{"formula": "Mg₃TeSe₂", "sg": "Cc, #9", "xc": "ML-r2SCAN+rVV10 and r2SCAN", "hole-polaron mass m_pol [m₀]": 1.4}
{"formula": "NdScTe₃", "sg": "Cmcm, #63", "xc": "ML-r2SCAN+rVV10 and r2SCAN", "hole-polaron mass m_pol [m₀]": 0.35}
{"formula": "SrAl4Sb2O12", "sg": "I4/m", "xc": "ML-r2SCAN", "hole-polaron mass m_pol [m₀]": 7}
{"formula": "As2Al2Se", "sg": "P21/m", "xc": "ML-r2SCAN+rVV10 and r2SCAN", "hole-polaron mass m_pol [m₀]": 0.6}
{"formula": "Ba2LuLi5S6", "sg": "C2/m", "xc": "ML-r2SCAN", "hole-polaron mass m_pol [m₀]": 1.7}
{"formula": "Ca3Hf2GeN6", "sg": "C2/m", "xc": "ML-r2SCAN", "hole-polaron mass m_pol [m₀]": 0.8}
{"formula": "AgBi₂TaS₄", "sg": "P-42m, #111", "xc": "ML-r2SCAN", "hole-polaron mass m_pol [m₀]": 0.7}
{"formula": "Mg₂GeS₄", "sg": "Fd-3m, #227", "xc": "ML-r2SCAN+rVV10 and r2SCAN", "hole-polaron mass m_pol [m₀]": 1.4}
{"formula": "SrGaAsO", "sg": "P6₃mc, #186", "xc": "ML-r2SCAN", "hole-polaron mass m_pol [m₀]": 0.7}
{"formula": "Zn₃BTeS₃", "sg": "Cc, #9", "xc": "ML-r2SCAN+rVV10 and r2SCAN", "hole-polaron mass m_pol [m₀]": 0.9}
{"formula": "BaCaLaAg₅O₆", "sg": "P-1, #2", "xc": "ML-r2SCAN", "hole-polaron mass m_pol [m₀]": 4}
{"formula": "potassium nickel(IV) periodate (KNiIO₆)", "sg": "P312, #149", "xc": "ML-r2SCAN", "hole-polaron mass m_pol [m₀]": 16}
{"formula": "K₃Rb₃Sr₂In₂S₈", "sg": "P-1, #2", "xc": "ML-r2SCAN+rVV10 and r2SCAN", "hole-polaron mass m_pol [m₀]": 8}
{"formula": "Na7GeIrPt3S10", "sg": "Cm", "xc": "ML-r2SCAN", "hole-polaron mass m_pol [m₀]": 3.6}
{"formula": "Cd₃TeSe₂", "sg": "Cc, #9", "xc": "ML-r2SCAN+rVV10 and r2SCAN", "hole-polaron mass m_pol [m₀]": 0.5}
{"formula": "Tb₃Y₂Tl₅Se₁₀", "sg": "P-4, #81", "xc": "ML-r2SCAN+rVV10 and r2SCAN", "hole-polaron mass m_pol [m₀]": 0.4}
{"formula": "Li₂Al₂GeS₆", "sg": "Cc, #9", "xc": "ML-r2SCAN", "hole-polaron mass m_pol [m₀]": 2.3}
{"formula": "MgBe₃S₄", "sg": "R3m, #160", "xc": "ML-r2SCAN", "hole-polaron mass m_pol [m₀]": 1.4}
{"formula": "CsSe", "sg": "P6₃/mmc, #194", "xc": "ML-r2SCAN+rVV10 and r2SCAN", "hole-polaron mass m_pol [m₀]": 5}
{"formula": "sodium carbodiimide (Na₂CN₂)", "sg": "R-3m, #166", "xc": "ML-r2SCAN", "hole-polaron mass m_pol [m₀]": 7}
{"formula": "In₃AlSb₄", "sg": "P-43m, #215", "xc": "ML-r2SCAN", "hole-polaron mass m_pol [m₀]": 0.36}
{"formula": "Ca₂PtO₄", "sg": "Pbam, #55", "xc": "ML-r2SCAN", "hole-polaron mass m_pol [m₀]": 3.2}
{"formula": "CsLaS₂", "sg": "P6₃/mmc, #194", "xc": "ML-r2SCAN", "hole-polaron mass m_pol [m₀]": 3.3}
{"formula": "Ag₂Ge₃Bi₂Pb₃S₁₀", "sg": "P-1, #2", "xc": "ML-r2SCAN+rVV10 and r2SCAN", "hole-polaron mass m_pol [m₀]": 1.2}